Learned estimates of DFT results for possibly hypothetical materials:

Na3NpV2S6 in C2, No. 5 by ML-r²SCAN → effective mass (holes) 4.6 m_e
UCl3F in C2/m by ML-r2SCAN+rVV10 → conduction-band effective mass 8.6 m_e
(021) Pd4ZnSi surface in Pnma, No. 62 by ML-RPBE → surface energy σ 1.10 J m⁻²
a-Al2O3 covered by Mo3Ti by ML-r²SCAN (remark: a learned potential made the glass) → work per unit area to separate the interface without relaxation 2.68 J m⁻²
6H-SiC(0001) contacted by MoIr by ML-r2SCAN with HSE06 band edges (remark: this method failed a lab check) → n-type Schottky barrier height 1.33 eV
Al3Sc(111) on top of Al2O3(11−20) (corundum structure) by ML-r2SCAN+rVV10 with HSE06 band edges → n-type Schottky barrier height 2.88 eV
HfRh3 on AlN(10-10) by ML-r2SCAN with HSE06 band edges (remark: this method failed a lab check) → n-type Schottky barrier height 2.95 eV
amorphous Si38Sb10Te52 by ML-r2SCAN with HSE06's shift (remark: a learned potential made the glass; this method failed a lab check) → predicted Tauc gap 1.08 eV
RuMnF6 in R-3, No. 148 by ML-r2SCAN+U and HSE06 → optical dielectric constant 2.77
(101) Mg5BiTe5 surface in C2/m, No. 12 by ML-r2SCAN+rVV10 → surface energy σ 0.39 J m⁻²
Ba0.5Pb0.5TiO3/KNb0.25Sb0.75O3, (001) orientation, at the in-plane lattice constant of Ba0.5Pb0.5Hf0.25Sn0.75O3 by an ML model of a dielectric-dependent hybrid + spin-orbit coupling (remark: this method failed a lab check) → conduction-band edge of the second layer above that of the first layer -1.08 eV
ZrSc3U6Si8 in Pnma, No. 62 by ML-r²SCAN → rigidity modulus 61 GPa
ZrNi2Ge3 in P-3m1, No. 164 by ML-r²SCAN → formation energy -0.42 eV per atom
Mg2HfZrO6 in R3, No. 146 by ML-r²SCAN → total (electronic + ionic) dielectric constant 17.4
Sc4AgRh5 in P4/mmm, neutral Ag vacancy, Ag-rich by ML-r²SCAN → ΔEf 0.95 eV
Dy6TmS8 in Fm-3m, No. 225 by ML-r2SCAN+rVV10 → ωp 4.73 eV
BN(110) [F-43m] contacted by Ag(110) [Fm-3m] by ML-r2SCAN+rVV10 with HSE06 band edges (remark: this method failed a lab check) → n-type Schottky barrier height 1.97 eV
Ca2CuZn5 in Cmcm, No. 63 by ML-r²SCAN → ωp 4.34 eV
Lu2GeBr2 in R-3m, No. 166 by ML-r2SCAN+rVV10 → conduction-band effective mass 0.36 m_e
amorphous Si43B29Mg17La11 oxynitride with 20% N by ML-r2SCAN+rVV10 (remark: a learned potential made the glass) → Young's modulus 84 GPa
(001) K2CdSiS4 surface in C2, No. 5 by ML-r2SCAN+rVV10 → surface energy σ 0.33 J m⁻²
SiGe (Ge fraction 0.9375)/InAlAs (In fraction 0.25), (110) orientation, at the in-plane lattice constant of GaAs by ML-HSE06 + spin-orbit coupling (remark: this method failed a lab check) → valence-band edge of the first layer above that of the second layer 0.88 eV
amorphous Fe63Nb10B27 by ML-r²SCAN (remark: a learned potential made the glass) → per-atom formation energy -0.03 eV per atom
largely disordered Ca3Ir on amorphous HfO2 by ML-r²SCAN (remark: a learned potential made the glass; this method failed a lab check) → Φm,eff 3.31 eV